compound, space group, system, theory, formation energy of a close antisite pair [eV]
ZrMoP, Pnma, "Mo and Zr on each other's sites, charge: 0", ML-r²SCAN, 2.32
YPd3Ge2, C2/m, "Y and Ge on each other's sites, charge: 0", ML-r²SCAN, 2.56
TiCoPdZn, P4mm, "Co and Ti on each other's sites, charge: 0", ML-r²SCAN, 1.19
SAsSb, Pnma, "As and Sb on each other's sites, charge: 0", ML-r²SCAN+rVV10, 0.17